* Ag2MgGeO4 in I-4, Sr on Ag's site: ML-HSE06 (remark: further charges may be stable) (0/+) charge transition level above the VBM 1.93 eV
* Ta9Ti3In4Fe8 in P-4m2: ML-r2SCAN bulk modulus B 163 GPa
* double-layer NaF(H<sub>2</sub>O)<sub>2</sub>: ML-r2SCAN+rVV10 (remark: this method failed a lab check) separation energy per unit area 0.551 J m-2
* β-(Al<sub>x</sub>Ga<sub>1−x</sub>)<sub>2</sub>O<sub>3</sub> (x = 0.625)/β-Al<sub>x</sub>In<sub>1−x</sub>GaO<sub>3</sub> (x = 0.5) heterostructure on a (−201) β-Ga<sub>2</sub>O<sub>3</sub> substrate: an ML model of a dielectric-dependent hybrid+SOC (remark: this method failed a lab check) VBM of β-Al<sub>1.25</sub>Ga<sub>0.75</sub>O<sub>3</sub> relative to β-Al<sub>0.5</sub>In<sub>0.5</sub>GaO<sub>3</sub> -0.67 eV